{"compound": "Ca2Y2O5", "space_group": "Pbam, #55", "method": "ML-r2SCAN, quasi-harmonic to first order", "direction-averaged linear expansion coefficient αL(300 K) computed with the r2SCAN functional [×10⁻⁶ K⁻¹]": 10.0}
{"compound": "K2RbLiSi6Sn2As12", "space_group": "P-1", "method": "ML-r2SCAN+rVV10", "mean linear CTE at 300 K [×10⁻⁶ K⁻¹]": 13.6}
{"compound": "Ba2SrMgIn4Se10", "space_group": "P21, #4", "method": "ML-r2SCAN+rVV10", "mean linear CTE at 300 K [×10⁻⁶ K⁻¹]": 12.8}
{"compound": "NdCu6In6", "space_group": "Immm, #71", "method": "ML-r2SCAN, quasi-harmonic to first order", "direction-averaged linear expansion coefficient αL(300 K) computed with the r2SCAN functional [×10⁻⁶ K⁻¹]": 17.6}
{"compound": "K3YSb2", "space_group": "P-3m1, #164", "method": "ML-r2SCAN+rVV10, quasi-harmonic to first order", "direction-averaged linear expansion coefficient αL(300 K) computed with the r2SCAN functional [×10⁻⁶ K⁻¹]": 23.4}
{"compound": "Ti2MoAl", "space_group": "Fm-3m, #225", "method": "ML-r2SCAN, quasi-harmonic to first order", "direction-averaged linear expansion coefficient αL(300 K) computed with the r2SCAN functional [×10⁻⁶ K⁻¹]": 7.2}
{"compound": "NbCu3As6S13", "space_group": "C2/c", "method": "ML-r2SCAN", "mean linear CTE at 300 K [×10⁻⁶ K⁻¹]": 16.0}
{"compound": "Zr5In4", "space_group": "P41212, #92", "method": "ML-r2SCAN, quasi-harmonic to first order", "direction-averaged linear expansion coefficient αL(300 K) computed with the r2SCAN functional [×10⁻⁶ K⁻¹]": 9.9}